Throughout this document, values are a machine-learned model's estimates of what the named functional would produce, not calculations or measurements. Some random noise has been added.

If ML-r2SCAN is used for rock salt-type HfN(001) coated with Sn(100), with 6.2e14 Cl atoms per square centimetre at the boundary (remark: not checked against measurements), the resulting work of adhesion (energy per area to part the interface into relaxed surfaces, leaving the impurity where the energy is lower) is about 0.28 J/m2.
The cumulative binding energy that ML-HSE06 assigns to the vacancy-centred B2P2V cluster in Ge (remark: all defects neutral) is 2.75 eV.
For the segregation energy per dopant atom for one Cu atom in an interstitial position at the junction of Ga (α-gallium) and Si(001) (remark: an idealized interface), the ML-r2SCAN value is about -1.4 eV.
With exchange and correlation described by ML-HSE06, the neutral binding energy (referenced to the two isolated neutral defects, positive if pairing is favoured) for Sc occupying one Si site with Li occupying one Si site as its nearest neighbour in SiGe (F-43m) is 2.25 eV.
Turning to a monovacancy and Ag at an interstitial site in adjacent positions in the Ge (Fd-3m) lattice, the ML-HSE06 pair binding strength (energy by which the neutral pair lies below its separate neutral constituents) amounts to 3.01 eV.
What does ML-r2SCAN give for the work of separation after relaxation of CuZn(110) bonded to C40-type TaSi2(11-21) with 13.0 N atoms per square nanometre in between (remark: not checked against measurements)? 0.9 J/m².
The ML-r2SCAN segregation energy (energy change on moving the dopant from inside the semiconductor to its most stable interface site) for interstitial Li sitting between the Pt2Si film and the Si(111) surface (remark: an idealized interface) is -0.8 eV.
For a system consisting of the Cl_i defect in the first coordination shell of one Si atom in place of a host Al atom in wurtzite AlN, the ML-HSE06 neutral binding energy (referenced to the two isolated neutral defects, positive if pairing is favoured) is about 3.65 eV.
As for Se occupying one Si site where amorphous SnO2 meets Si(001) (remark: an idealized interface; a learned potential made the glass), the interfacial segregation energy with ML-r2SCAN comes out at -1.50 eV.
The segregation energy per atom (most stable interface position minus a position inside the semiconductor) that ML-r2SCAN assigns to Be on the Si sublattice where AuSn meets Si(110) (remark: an idealized interface) is -0.7 eV.
For a system consisting of a vacancy left by a missing O atom and Y occupying one Sn site in adjacent positions in the SnO (P4/nmm) lattice, the ML-HSE06 association energy (energy released on pairing, with all species neutral) is 0.29 eV.
The ML-HSE06 number for the pairwise binding energy of the 1NN complex of one Sb atom in place of a host O atom with C at a site normally held by Si in hafnon, HfSiO4 (remark: all defects neutral) is 2.78 eV.
Note on substitutional Hf on the Ge site with substitutional Ba on the Ge site as its nearest neighbour in SiGe (F-43m): binding energy (separated minus paired, all defects neutral) with ML-HSE06 is 1.2 eV.
